Surrogate-model predictions for real and hypothetical materials (not simulated directly):

ML-DFT (r2SCAN) run on Zn4Sr in I4/mmm finished: resistivity ρ at 300 K = 16.0 μΩ-cm
ML-DFT (r2SCAN) run on IrCa3 in Pnma finished: resistivity ρ at 300 K = 29.0 μΩ-cm